Machine-learning estimates for possibly hypothetical materials (not first-principles results)

Task: estimate the ML-HSE06 + spin-orbit coupling result for the interface of Zn0.375Cd0.625Se with In0.8125Al0.1875As, pseudomorphic on GaSb(110) (remark: this method failed a lab check).
Answer: conduction band discontinuity ΔE_c (positive if higher in In0.8125Al0.1875As) -0.15 eV

Task: estimate the ML-HSE06 + spin-orbit coupling result for the interface of Cd0.25Zn0.75O with In0.25Al0.75N, pseudomorphic on GaN(10−10) (remark: this method failed a lab check).
Answer: conduction band discontinuity ΔE_c (positive if higher in In0.25Al0.75N) 0.91 eV

Task: estimate the ML-HSE06 + spin-orbit coupling result for the interface of AlAs0.75P0.25 with AlP, pseudomorphic on GaAs(001) (remark: this method failed a lab check).
Answer: conduction band discontinuity ΔE_c (positive if higher in AlP) -0.32 eV

Task: estimate the ML-HSE06 + spin-orbit coupling result for In0.5Ga0.5Sb/In0.4375Al0.5625Sb on Al0.75Ga0.25Sb(110) (remark: this method failed a lab check).
Answer: conduction band discontinuity ΔE_c (positive if higher in In0.4375Al0.5625Sb) 0.46 eV

Task: estimate the ML-HSE06 + spin-orbit coupling result for the interface of In0.8125Al0.1875P with In0.375Ga0.625As, pseudomorphic on InP(001) (remark: this method failed a lab check).
Answer: conduction band discontinuity ΔE_c (positive if higher in In0.375Ga0.625As) -0.55 eV

Task: estimate the ML-HSE06 + spin-orbit coupling result for the interface of In0.125Ga0.875P with Hg0.0625Cd0.9375S, pseudomorphic on ZnSe0.5625Te0.4375(001) (remark: this method failed a lab check).
Answer: conduction band discontinuity ΔE_c (positive if higher in Hg0.0625Cd0.9375S) -0.57 eV

Task: estimate the ML-HSE06 + spin-orbit coupling result for the interface of In0.4375Ga0.5625As with In0.375Al0.5Ga0.125As, pseudomorphic on In0.375Al0.625As(001) (remark: this method failed a lab check).
Answer: conduction band discontinuity ΔE_c (positive if higher in In0.375Al0.5Ga0.125As) 0.50 eV

Task: estimate the ML-HSE06 + spin-orbit coupling result for the interface of GaAs0.375Sb0.625 with GaAs0.5625Sb0.4375, pseudomorphic on Ge(110) (remark: this method failed a lab check).
Answer: conduction band discontinuity ΔE_c (positive if higher in GaAs0.5625Sb0.4375) 0.07 eV

Task: estimate the ML-HSE06 + spin-orbit coupling result for AlAs/In0.6875Al0.3125As0.6875P0.3125 on GaAs(001) (remark: this method failed a lab check).
Answer: conduction band discontinuity ΔE_c (positive if higher in In0.6875Al0.3125As0.6875P0.3125) -0.15 eV

Q: What does ML-HSE06 + spin-orbit coupling give for the interface of Si0.59375Ge0.40625 with Si0.125Ge0.875, pseudomorphic on Si0.40625Ge0.59375(001) (remark: this method failed a lab check)?
A: The conduction band discontinuity ΔE_c (positive if higher in Si0.125Ge0.875) is 0.35 eV.

Task: estimate the ML-HSE06 + spin-orbit coupling result for AlAs0.25P0.75/Hg0.0625Zn0.9375Se0.875Te0.125 on GaAs(001) (remark: this method failed a lab check).
Answer: conduction band discontinuity ΔE_c (positive if higher in Hg0.0625Zn0.9375Se0.875Te0.125) 0.11 eV

Q: What does ML-HSE06 + spin-orbit coupling give for the interface of In0.1875Al0.625Ga0.1875As0.375P0.625 with In0.25Al0.75P, pseudomorphic on In0.1875Ga0.8125P(001) (remark: this method failed a lab check)?
A: The conduction band discontinuity ΔE_c (positive if higher in In0.25Al0.75P) is -0.11 eV.